Q: What does ML-DFT-r2SCAN give for the potassium–lanthanum anti-site defect pair in hexagonal K3LaSi2O7 (P6_3/mmc, No. 194) (charge: 0)?
A: The formation energy of a close antisite pair is 1.72 eV.

Task: estimate the ML-r2SCAN+rVV10 result for a Pnma BaCu2Se2(101)/Fm-3m rubidium hexachloroplatinate (111) stack (remark: this method failed a lab check).
Answer: interfacial work of separation 0.55 J/m^2

Q: What does ML-r2SCAN+rVV10 give for amorphous Si68B28Al4 oxynitride with 64% N (remark: a learned potential made the glass)?
A: The material density is 2.64 g cm⁻³.

Q: What does ML-DFT-HSE06 give for FeTi(BO3)2 (R-3)?
A: The electronic part of the relative permittivity (εel) is 4.15.

Q: What does ML-DFT-r2SCAN give for tetragonal CuHgCdInTe4 (I-4, No. 82)?
A: The average lattice thermal conductivity κL at room temperature without isotope scattering (Boltzmann transport equation, r2SCAN) is 1.93 W/m-K.

Q: What does ML-DFT-r2SCAN give for the monoclinic Ba3RhPd(20-1) surface (P2_1/m, No. 11)?
A: The vacuum work function is 2.21 eV.

Q: What does ML-r2SCAN+rVV10, without spin-orbit coupling, over all directions give for Ca7Mg2Sb2Te6 (R-3m)?
A: The electron band mass is 0.41 m_e.

Task: estimate the ML-DFT-r2SCAN result for SrAuZn3 (I4mm).
Answer: predicted energy band gap 0.00 eV

Q: What does ML-DFT-r2SCAN give for Y on N-terminated diamond(001)?
A: The energy per unit interface area is 0.01 J/m^2.

Task: estimate the ML model of a dielectric-dependent hybrid + spin-orbit coupling result for the junction between β-AlGaO3 and β-(AlxGa1−x)2O3 (x = 0.375) grown on β-Al1.25Ga0.75O3(−201) (remark: this method failed a lab check).
Answer: ΔEv (β-AlGaO3 relative to β-Al0.75Ga1.25O3) -0.08 eV

Task: estimate the ML-DFT-r2SCAN result for tetragonal TiAg2SnPdPt16 (I-4m2, No. 119).
Answer: plasma energy ħω_p 3.86 eV

Q: What does ML-DFT-r2SCAN give for tetragonal Pd6AuZn2 (P4_2/mnm, No. 136)?
A: The rigidity modulus is 46.7 GPa.

Task: estimate the ML-DFT-HSE06 result for Li3Ga3N4 (R3m).
Answer: predicted energy band gap 2.37 eV

Q: What does ML-DFT-r2SCAN give for ZrIr2 on AlGaAs2(110)?
A: The energy per unit interface area is 0.76 J/m^2.

Q: What does ML-r2SCAN+rVV10 with HSE06 band edges give for P-6m2 NbN(10-11) on I4/mmm Ba2SnO4(001) (remark: this method failed a lab check)?
A: The n-type Schottky barrier is 0.11 eV.

Q: What does ML-DFT-HSE06 give for CuGa2O4 (P21/m)?
A: The predicted energy band gap is 3.49 eV.

Task: estimate the ML-r2SCAN+rVV10 result for Fm-3m CaS(100) on Pnma YCuS2(100) (remark: this method failed a lab check).
Answer: interfacial work of separation 0.53 J/m^2

Task: estimate the ML-DFT-HSE06 result for a-TiSiYSrOxNy (Ti:Si:Y:Sr = 61:32:4:3, O:N = 85:15) (remark: a learned potential made the glass).
Answer: predicted band gap including tail states 3.35 eV

Q: What does ML-DFT-HSE06 give for hydrogen in an interstitial position in alpha-HfW2O8 (remark: further charges may be stable)?
A: The trap level Et − Ev (0/-) is 4.66 eV.

Task: estimate the ML-DFT-r2SCAN result for monoclinic CaMg8Sc4 (P2/m, No. 10).
Answer: predicted energy band gap 0.00 eV

Q: What does ML-r2SCAN+rVV10 give for a film of nickel monoaluminide (110) on anatase-type titanium dioxide (101) (remark: this method failed a lab check)?
A: The interfacial work of separation is 0.85 J/m^2.

Task: estimate the ML-DFT-HSE06 result for monoclinic Tl2Sb2Se5S (Cm, No. 8).
Answer: predicted energy band gap 0.88 eV

Q: What does ML-DFT-r2SCAN give for AuPb2 on zinc oxide (10-10)?
A: The energy per unit interface area is 0.88 J/m^2.

Q: What does ML-DFT-HSE06 give for monoclinic C13H7N3Se (P2_1, No. 4)?
A: The predicted energy band gap is 2.35 eV.